Surrogate-model predictions

When the NiSi$_{2}$(111) (Fm$\bar{3}$m)/GaSe(0001) (P6$_{3}$/mmc) interface is calculated with estimated r2SCAN+rVV10 (remark: this method failed a lab check: work of separation), the work of separation is 0.3 J/m². We ran estimated r2SCAN+rVV10 on P-6m2 ZrTe(10-10) on R-3 Ba2BiSbO6(11-20) (remark: this method failed a lab check: work of separation) and found that its work of separation is 0.4 J/m². We ran estimated r2SCAN+rVV10 on the La(111) (Fm$\bar{3}$m)/WSi$_{2}$(101) (I4/mmm) interface and found that its work of separation is 3.2 J/m². We ran estimated r2SCAN+rVV10 on the NiS(11$\bar{2}$0) (R3m)/FeNi$_{3}$(110) (Pm$\bar{3}$m) interface and found that its work of separation is 3.3 J/m². When the TaAs(101) (I4$_{1}$md)/NaBr(100) (Fm$\bar{3}$m) interface is calculated with estimated r2SCAN+rVV10 (remark: this method failed a lab check: work of separation), the work of separation is 0.3 J/m². We ran estimated r2SCAN+rVV10 on the TiC(100) (Fm$\bar{3}$m)/Hf(0001) (P6$_{3}$/mmc) interface and found that its work of separation is 3.8 J/m². When the Ta(110) (Im$\bar{3}$m)/K$_{2}$SiF$_{6}$(110) (Fm$\bar{3}$m) interface is calculated with estimated r2SCAN+rVV10 (remark: this method failed a lab check: work of separation), the work of separation is 0.4 J/m². We ran estimated r2SCAN+rVV10 on the MgTe$_{2}$(100) (Pa$\bar{3}$)/ZrO$_{2}$(100) (Pca2$_{1}$) interface and found that its work of separation is 0.8 J/m².